Estimated by a model fitted to DFT

| Compound | Theory | Remark | Work of separation W_sep [J/m2] |
|---|---|---|---|
| Cmcm NiB(010) on R-3m Ba3As2O8(0001) | ML-r²SCAN+rVV10 | this method failed a lab check: work of separation | 0.4 |
| RuAl2(101) deposited on Cr2O3(01-12) | ML-r²SCAN+rVV10 | - | 2.33 |
| FePt(101) deposited on Sr2Ru3O10(10-1) | ML-r²SCAN+rVV10 | - | 2.22 |
| P63/mmc AuSn(0001) on Pnma MgB4(100) | ML-r²SCAN+rVV10 | this method failed a lab check: work of separation | 1.79 |
| I4/m Zr5Te4(110) on R-3m Sb(0001) | ML-r²SCAN+rVV10 | - | 0.55 |
| YB4(110) deposited on ZrAl3(001) | ML-r²SCAN+rVV10 | - | 2.97 |
| In(001) deposited on BaMg2Sb2(0001) | ML-r²SCAN+rVV10 | this method failed a lab check: work of separation | 0.71 |
| YbIn(111) deposited on Fe4N(100) | ML-r²SCAN+rVV10 | - | 2.78 |